Product: CdH2
ML-estimated H_V: 1.03 GPa

The ML-estimated hardness of GdRh3O (space group Pm-3m) is of order 9.8 GPa.

Room-temperature ML-estimated indentation hardness of TbB$_2$H$_4$C$_9$: 3.46 GPa

In what follows, the ML-estimated hardness of Yb$_{0.9}$Li$_{0.1}$Sn is taken as 234 HV.

The ML-estimated hardness H of Si$_4$Ru is roughly 10 GPa.